Y3Ge2O8Br (space group C2/c), Br migration by the interstitial mechanism, charge: -1, path: the easiest by ML-HSE06 on a learned potential's paths => migration barrier 0.38 eV
K0.5Na0.5TaO3/CaZrO3 interface, coherently strained to (001)-oriented BaSnO3 by an ML model of a dielectric-dependent hybrid+SOC (remark: this method failed a lab check) => band offset CBM(CaZrO3) − CBM(K0.5Na0.5TaO3) 1.92 eV
Zn4Cd3Cu2Si4S16 (space group P-42m), at 300 K by ML-r2SCAN => lattice contribution to thermal conductivity in the isotopically pure limit 3.7 W/m·K
Tl2Mo4O13 (space group R3) by ML-r²SCAN+U => formation energy per atom -1.81 eV per atom
HfO2 covered by MoY by ML-r2SCAN (remark: a learned potential made the glass; this method failed a lab check) => effective work function 3.29 eV
Ba3CaTe4 (space group Pca2_1) by ML-r²SCAN+rVV10 => hole effective mass 0.81 m_e
LuBiO3 (space group Pnma) by ML-HSE06 => estimated electronic band gap 4.00 eV
Ti(0001) on HfGeO4(112) (scheelite structure) by ML-r²SCAN+rVV10 with HSE06 band edges => n-type SBH 1.88 eV
Mg5Al15Cu16Ni4(010) surface (space group Pmc2_1) by ML-r2SCAN => E_vac − EF 4.25 eV
U3AlC2 (space group P63/mmc), (10-12) surface by ML-r2SCAN => surface formation energy 1.52 J/m^2
glassy Al0.86Ge0.07Ba0.07OxNy (N/(N+O) = 0.13) by ML-r²SCAN+rVV10 (remark: a learned potential made the glass) => Young's modulus 141 GPa
LaHfIr2 (space group Pnma), (101) surface by ML-RPBE => RPBE-calculated hydrogen adsorption energy ΔE_H* -0.60 eV
GdFe2GeC(110) surface (space group Cmcm) by ML-r2SCAN => E_vac − EF 2.85 eV
Al2O3 covered by crystalline V3Sc, with 2 interfacial O atoms per nm² by ML-r2SCAN (remark: a learned potential made the glass; this method failed a lab check) => effective work function 3.43 eV
LiCuZnGeS4 (space group I-4) by ML-HSE06 => formation energy per atom -0.81 eV per atom
BaNiO3 (space group P63/mmc), K on Ba's site by ML-r²SCAN with HSE06 band edges (remark: further charges may be stable) => ε(1+/0) − Ev 0.46 eV